Surrogate-model predictions

| Crystal | Symmetry | Case | Method | Pairing energy (positive = bound) for (La_Ga-Na_Ga) (q = +1) from La_Ga (q = +1) + Na_Ga (q = 0) [eV] |
|---|---|---|---|---|
| wurtzite GaN | P6_3mc, hexagonal | La_Ga–Na_Ga | ML-HSE | 0.84 |